Surrogate-model predictions for known or invented materials.

compound; space group; functional; max. shear d coefficient [pC/N]
CuGaS2; P21; ML-r²SCAN; 6.5
ordered SrTe0.5Se2.5; Cm, #8; ML-r2SCAN+rVV10 and r2SCAN; 12.1
ordered W0.75Mo0.25S2; P-6m2, #187; ML-r2SCAN+rVV10 and r2SCAN; 0.57
AlI3O9; P63, #173; ML-r²SCAN; 37